Predictions of a model fitted to DFT for real and hypothetical materials (not calculations).

Calculations on F8 Ta1 Y1 [Pm-3m] with ML-r2SCAN+rVV10 yield an electron band mass of 4.1 m₀.
With ML-r2SCAN+rVV10, we obtain for Pt4 Y3 Zn2 [Amm2] a formation energy from the elements of -1.09 eV atom⁻¹.
With ML-r2SCAN, we obtain for Ga2 Ge1 Mg1 Sb4 [I-42m] an effective hole mass of 0.313 m₀.
Calculations on the interface of In<sub>x</sub>Ga<sub>1−x</sub>As (x = 0.125) with aluminum arsenide, strained to ZnSe (001) with ML-HSE06 with spin–orbit coupling (remark: this method failed a lab check) yield a valence band offset of In<sub>0.125</sub>Ga<sub>0.875</sub>As with respect to AlAs of 0.64 eV.
Calculations on the (001) surface of TiW4 [C2/m] with ML-r2SCAN yield an electron work function of 3.78 eV.
Calculations on a neutral Hf vacancy in CaHf3N4 [Cmmm] (Hf-rich) with ML-r2SCAN yield a defect formation energy of 3.21 eV.
With ML-r2SCAN+rVV10, we obtain for Mg4Te3Cl2O17 [P21/c] an effective hole mass of 7.9 m₀.
With ML-r2SCAN, we obtain for Y3Ti8Co4Ni4N2 [P42/mnm] a formation energy from the elements of -0.66 eV atom⁻¹.